Estimates, from a fitted model

# ML-estimated heat conductivity [W/m·K]; ML-estimated coefficient of linear thermal expansion [×10⁻⁶ K⁻¹]; ML-estimated characteristic Debye temperature [kelvin]
Cd0.0084Zn0.8316Be0.04Mg0.12Se, 3.57 8 271
Rb2Y3Lu6F29, 1.72 16 328
AlSb0.75As0.25, 17.8 4.5 312
Cu3AsS3.8Se0.2, 2.41 10 324
LiErSi, 2.79 13 379
LiTeBO5, 4.43 14 493
RbCs2AsO4, 0.84 28 194
NaBiSeO, 0.92 21 213
Sc3Al5O12, 10.8 7.7 824
GdFe2Bi2IO6, 1.31 11 248
SrAg2PbSe4, 0.449 18 159
Zn0.3Hg0.7S, 0.99 5.3 197
Mn6VFe2B3C, 6.1 11 567
CaC5.98Se0.02O10, 3.04 17 331
ZnSnP0.4As1.6, 2.65 7.7 290
KBiTe2, 0.78 23 166